Machine-learning estimates, not calculations

With ML-estimated r²SCAN+rVV10, we obtain for an orthorhombic YSi(111)/rhombohedral NaInS2(10-14) stack (remark: this method failed a lab check: work of separation) a work of separation of 0.9 J/m².
Calculations on Nb(110) on LaInO3(001) (orthorhombic perovskite structure) with ML-estimated r²SCAN+rVV10 (remark: this method failed a lab check: a work of adhesion's change between two substrates) yield a work of separation of 3.6 J/m².